Estimates for ideal, clean interfaces

formula  method  remark  work of separation [J m-2]
Y(0001) on top of BaWO4(101)  ML-estimated r2SCAN+rVV10  this method failed a lab check: a work of adhesion's change between two substrates  0.99
P42/mnm Ti2N(110) on Pm-3n Nb3Pt(111)  ML-estimated r2SCAN+rVV10  -  4.59